Formula  Space group  Theory  Remark  Result
SrVCoAs2  I-4m2  ML-r2SCAN  -  bulk modulus 63 GPa
glassy Si19.6Ge11.8Ga2.4O66.3  -  ML-r2SCAN+rVV10  a learned potential made the glass  Young's modulus 57 GPa
Fm-3m ScS(100) on Fm-3m Cu(100), fit 2  -  ML-r2SCAN+rVV10  this method failed a lab check  work of separation 1.60 J/m²
tetragonal La6Al4Sn3  I4/mcm, No. 140  ML-r2SCAN  -  shear modulus 31.8 GPa